Neural-network predictions for known or invented materials:

Task: estimate the ML-r2SCAN+rVV10 and r2SCAN result for InYSe₃ (Cmcm).
Answer: dimensionless Fröhlich hole–phonon coupling constant 1.3

Q: What does ML-DFT (r2SCAN) give for Ac₃Si₆N₁₁ (P4bm)?
A: The dimensionless Fröhlich hole–phonon coupling constant is 2.5.

Q: What does ML-r2SCAN+rVV10 and r2SCAN give for Na3(TeO3)(OH) (P21/m)?
A: The dimensionless Fröhlich hole–phonon coupling constant is 8.

Q: What does ML-DFT (r2SCAN) give for InPO4 (P21)?
A: The dimensionless Fröhlich hole–phonon coupling constant is 9.

Task: estimate the ML-DFT (r2SCAN) result for ZnAl₂Se₂S₂ (C2).
Answer: dimensionless Fröhlich hole–phonon coupling constant 1.3

Q: What does ML-DFT (r2SCAN) give for Sr₂Al₂O₅ (Ima2)?
A: The dimensionless Fröhlich hole–phonon coupling constant is 5.

Q: What does ML-DFT (r2SCAN) give for Bi₂Se₂O₉ (Cc)?
A: The dimensionless Fröhlich hole–phonon coupling constant is 8.

Task: estimate the ML-DFT (r2SCAN) result for Na₃Be₆P₅ (P4/nmm).
Answer: dimensionless Fröhlich hole–phonon coupling constant 1.2

Q: What does ML-DFT (r2SCAN) give for NaSc(BH₄)₄ (C222₁)?
A: The dimensionless Fröhlich hole–phonon coupling constant is 9.

Task: estimate the ML-r2SCAN+rVV10 and r2SCAN result for Zn₂SbAs (P2₁2₁2₁).
Answer: dimensionless Fröhlich hole–phonon coupling constant 0.20

Task: estimate the ML-r2SCAN+U+rVV10 and r2SCAN+U result for MgO₂ (P6₃mc).
Answer: dimensionless Fröhlich hole–phonon coupling constant 5

Q: What does ML-DFT (r2SCAN) give for Cs₂UW₂O₁₀ (C2/c)?
A: The dimensionless Fröhlich hole–phonon coupling constant is 7.